ML estimates for real and hypothetical materials (not simulated directly)

Calculations on La2N (P4bm, #100) with ML-r2SCAN+rVV10 yield a TD derived from the average phonon frequency of 319 K.
With ML-r²SCAN, we obtain for Tl2Al2Sb2O7 (P-3m1, #164) a TD derived from the average phonon frequency of 654 K.
Calculations on BaTiSi2O7 (C2, #5) with ML-r²SCAN yield a TD derived from the average phonon frequency of 863 K.
With ML-r²SCAN, we obtain for Eu2Ta2Cu2PdO12 (P42nm, #102) a TD derived from the average phonon frequency of 653 K.
With ML-r2SCAN+rVV10, we obtain for Rb2MnSe2 (Ibam, #72) a TD derived from the average phonon frequency of 210 K.
Calculations on ScAgO2 (P3m1, #156) with ML-r²SCAN yield a TD derived from the average phonon frequency of 566 K.
Calculations on neodymium orthoantimonate (P3m1, #156) with ML-r²SCAN yield a TD derived from the average phonon frequency of 680 K.
Calculations on GeCuCeTe2Se (Cmcm) with ML-r2SCAN+rVV10 yield a TD derived from the average phonon frequency of 208 K.